These calculated values have been blurred a little, so none is exact.

In the case of Sn in place of Ge or Si at the interface of Si0.5Ge0.5 on Si(001) (1.69×10¹⁴ per cm²) (remark: the alloy is an ordered stand-in), the energy change on moving the impurity from the main interface site to a substitutional site in the silicon interior from approximate HSE06 is about 0.02 eV.
Checked the approximate HSE06 energy change on moving the impurity from the main interface site to a substitutional site in the silicon interior for the Si0.5Ge0.5/Si(001) heterojunction with N on an interfacial Ge or Si site (1.69×10¹⁴ atoms/cm²) (remark: another sort of site lies lower; the alloy is an ordered stand-in) and got about 0.16 eV.
Going by approximate HSE06, the energy change on moving the impurity from the main interface site to a substitutional site in the silicon interior for Mg_Ge or Mg_Si at the Ge/Si(111) interface (1.95×10¹⁴ atoms/cm²) should be about 0.9 eV.
Approximate HSE06 puts the energy change on moving the impurity from the main interface site to a substitutional site in the silicon interior for the Si0.5Ge0.5/Si(001) heterojunction with Bi on an interfacial Ge or Si site (1.69×10¹⁴ atoms/cm²) (remark: the alloy is an ordered stand-in) at about 0.0 eV.
Turning to the Si0.75Ge0.25/Si(001) heterojunction with Ga on an interfacial Ge or Si site (1.69×10¹⁴ atoms/cm²) (remark: the alloy is an ordered stand-in), the approximate r²SCAN energy change on moving the impurity from the main interface site to a substitutional site in the silicon interior amounts to about 0.2 eV.
Approximate r²SCAN predicts the energy at the substitutional site in the sixth Si atomic layer relative to the main interface site for Sb in place of Ge or Si at the interface of Si0.5Ge0.5 on Si(111) (1.95×10¹⁴ per cm²) (remark: the alloy is an ordered stand-in) to be 0.00 eV.
With approximate r²SCAN, the energy at the substitutional site in the seventh Ge atomic layer relative to the main interface site for Si in place of Ge at the interface of GaAs on Ge(001) (1.55×10¹⁴ per cm²) is about 0.15 eV.
We report the approximate r²SCAN energy of the Al-site substitutional defect in the first atomic layer on the In0.5Al0.5As side, relative to the primary interface site for B_Al, B_Ga or B_In at the In0.5Al0.5As/In0.5Ga0.5As(001) interface (1.44×10¹⁴ atoms/cm²) as about 0.1 eV.
Our approximate r²SCAN estimate of the energy change on moving the impurity from the main interface site to a substitutional site in the silicon interior for Ga in place of Ge or Si at the interface of Ge on Si(001) (1.69×10¹⁴ per cm²) is about 0.5 eV.
With approximate r²SCAN, the energy at the N site in bulk GaN relative to the main interface site for interfacial N-site Te in the AlN/GaN(0001) heterostructure (2.85×10¹⁴ atoms/cm²) is about -0.01 eV.
The energy at the In site in bulk In0.5Ga0.5P relative to the main interface site obtained with approximate r²SCAN for Fe_Al, Fe_Ga or Fe_In at the In0.5Al0.5P/In0.5Ga0.5P(001) interface (1.55×10¹⁴ atoms/cm²) is 0.0 eV.
Based on approximate HSE06, the energy of the Si-site substitutional defect in the first atomic layer on the Si0.5Ge0.5 side, relative to the primary interface site for Zn in place of Ge or Si at the interface of Si0.5Ge0.5 on Si(111) (1.95×10¹⁴ per cm²) (remark: the alloy is an ordered stand-in) is estimated at 0.0 eV.
Here the relative energy ΔE at the substitutional Ge site in the third atomic layer of Si0.75Ge0.25 (main interface site taken as zero) for Pb in place of Ge or Si at the interface of Si on Si0.75Ge0.25(001) (1.66×10¹⁴ per cm²) (remark: the alloy is an ordered stand-in) is given by approximate r²SCAN as -0.02 eV.
Density functional theory with approximate HSE06 puts the energy at the Ga site in bulk Al0.5Ga0.5As relative to the main interface site for Mg replacing Al or Ga at the interface of Al0.5Ga0.5As grown on GaAs(001) (1.56×10¹⁴ atoms/cm²) at -0.03 eV.
When Zn in place of Al, Ga or In at the interface of In0.5Al0.5P on In0.5Ga0.5P(001) (1.55×10¹⁴ per cm²) is treated with approximate HSE06, the energy at the Al site in bulk In0.5Al0.5P relative to the main interface site is 0.1 eV.
The approximate HSE06 data give the energy change on moving the impurity from the main interface site to a substitutional site in the silicon interior for Te_Si at the GaP/Si(001) heterointerface (1.69×10¹⁴ atoms/cm²) as 0.26 eV.
